Surrogate-model predictions

{"compound": "P63/mmc Sr(0001) on I41/amd GdVO4(100)", "method": "ML-r²SCAN+rVV10", "remark": "this method failed a lab check: work of separation", "ideal work of separation (W_sep) [J m-2]": 1.8}